Learned estimates of DFT results for real and hypothetical materials:

crystal	space group	case	method	ionization energy [eV]
Ba3Ta2O8	C2/c	(100) surface, from the bulk band edges	ML-DFT (r2SCAN)	4.3
ZnLi2SiS4	Pc	(010) face, from the bulk band edges	ML-r2SCAN+rVV10	6.6
K4Na2Lu3Al3O12	P1	(001) surface, from the bulk band edges	ML-DFT (r2SCAN)	3.5
ordered ZnTe0.75Se0.25	P-4m2	(114) face, from the bulk band edges	ML-r2SCAN+rVV10	5.4
silicon(IV) oxide	R32	(10-11) face, from the bulk band edges	ML-DFT (r2SCAN)	9.6
Fe2Te2O5Cl2	P-4	(100) face, from the bulk band edges	ML-hybrid DFT (HSE06)	6.9
caesium tetrafluoroberyllate	Pnma	(101) face, from the bulk band edges	ML-hybrid DFT (HSE06)	8.6
lanthanum polyphosphate	P21/m	(101) face, from the bulk band edges	ML-hybrid DFT (HSE06)	9.1
Mg2Rb2TeO6	C2/m	(001) face, from the bulk band edges	ML-DFT (r2SCAN)	2.2
Li2TiF6	P42/mnm	(101) surface, from the bulk band edges	ML-hybrid DFT (HSE06)	10.6
NbAg3SeS3	R3m	(11-20) face, from the bulk band edges	ML-DFT (r2SCAN)	4.8
SrLa2O4 (strontium lanthanum oxide)	Pnma	(101) face, from the bulk band edges	ML-DFT (r2SCAN)	4.7
La2O3	P-3m1	(10-11) surface, from the bulk band edges	ML-DFT (r2SCAN)	5.4
ZnAs2	C2/c	(111) surface, from the bulk band edges	ML-hybrid DFT (HSE06)	5.0
Eu(NO3)3	P21/c	(100) surface, from the bulk band edges	ML-DFT (r2SCAN)	8.3
SrB2GeO3N2	P212121	(001) face, from the bulk band edges	ML-DFT (r2SCAN)	5.7